| Formula | Functional | Remark | Predicted optical band gap (Tauc) [eV] |
|---|---|---|---|
| a-Si-Nb-B-O-N (cation ratio Si:Nb:B = 39:35:26, N/(N+O) = 0.47) | ML-r2SCAN with HSE06's shift | a learned potential made the glass; this method failed a lab check | 3.3 |
| amorphous Si41Zr35Al24 oxide | ML-r2SCAN with HSE06's shift | a learned potential made the glass; this method failed a lab check | 5.6 |
| a-InSiSnZnOx (In:Si:Sn:Zn = 46:34:11:9) | ML-r2SCAN with HSE06's shift | a learned potential made the glass; this method failed a lab check | 3.1 |
| amorphous Al29Ni27Y22Ge22 oxide | ML-r2SCAN with HSE06's shift | a learned potential made the glass; this method failed a lab check | 4.7 |
| a-Sn–As–S (12 at.% Sn, 47 at.% As and 41 at.% S) | ML-r2SCAN with HSE06's shift | a learned potential made the glass; this method failed a lab check | 1.1 |
| a-Sc–Sb–Te–Se (6 at.% Sc, 17 at.% Sb, 74 at.% Te and 3 at.% Se) | ML-r2SCAN with HSE06's shift | a learned potential made the glass; this method failed a lab check | 0.6 |
| a-HfZrSiLaOx (Hf:Zr:Si:La = 74:17:5:4) | ML-r2SCAN with HSE06's shift | a learned potential made the glass; this method failed a lab check | 5.4 |
| amorphous La41Ta37Nb13Ti9 oxide | ML-r2SCAN with HSE06's shift | a learned potential made the glass; this method failed a lab check | 4.7 |